Machine-learning estimates, not calculations

Formula  Theory  Remark  Work of separation per unit area [J m-2]
NbSe₂(0001) on top of IrGe(001)  ML-predicted r2SCAN+rVV10  -  1.06
NbAu₂(10-10) on top of CuInSe₂(101)  ML-predicted r2SCAN+rVV10  this method failed a lab check: work of separation  2.27
Ir₂P(100) on top of Tc(0001)  ML-predicted r2SCAN+rVV10  -  5.69
Ac(111) on top of WC(10-10)  ML-predicted r2SCAN+rVV10  -  3.53